Machine-learning estimates, not calculations

At the ML-estimated r2SCAN+rVV10 level, the copper(100) [Fm-3m]/silver cobalt oxide (0001) [P6_3/mmc] interface (remark: this method failed a lab check: work of separation) shows a work of separation per unit area of 2.54 J m⁻².
At the ML-estimated r2SCAN+rVV10 level, the PdCu3(100) [Pm-3m]/protactinium(101) [I4/mmm] interface shows a work of separation per unit area of 3.96 J m⁻².
At the ML-estimated r2SCAN+rVV10 level, Fm-3m TbTe(100) on I41md TaAs(001) shows a work of separation per unit area of 1.84 J m⁻².
At the ML-estimated r2SCAN+rVV10 level, P63/mmc Mg(0001) on Fm-3m NaI(110) (remark: this method failed a lab check: work of separation) shows a work of separation per unit area of 0.23 J m⁻².
According to ML-estimated r2SCAN+rVV10, P63/mmc Ru(0001) on P-3m1 BaMg2Bi2(0001) (remark: this method failed a lab check: work of separation) has a work of separation per unit area of 2.05 J m⁻².
At the ML-estimated r2SCAN+rVV10 level, the YZn(100) [Pm-3m]/zirconia(110) [Fm-3m] interface (remark: this method failed a lab check: work of separation) shows a work of separation per unit area of 2.45 J m⁻².
According to ML-estimated r2SCAN+rVV10, the gallium oxide (0001) [R-3c]/CuBS2(103) [I-42d] interface has a work of separation per unit area of 0.85 J m⁻².
According to ML-estimated r2SCAN+rVV10, the Ta-terminated tantalum diboride (0001)–Pt3Sn(111) interface (remark: this method has passed no lab check, and failed one on pairs that react) has an interface separation energy of 4.72 J m⁻².